Output of a DFT surrogate for known or invented materials (not calculations).

hexagonal Y3CoPd2Sn3 (P-62m) by ML-r2SCAN => heat of formation -0.8 eV per atom
monoclinic Cs8Mg3Cd9Te4Se12 (10-2) surface (Pc) by ML-r²SCAN+rVV10 => γ_surf 0.4 J/m²
tetragonal Cu2InGaSe4 (I-4), migration of the copper interstitial, ion charge: 1, path: the easiest by ML-HSE06 on a learned potential's paths => migration barrier 0.2 eV
monoclinic ZnCdNiSeS4 (P2/c) by ML-r2SCAN => CBM effective mass 1.3 m_0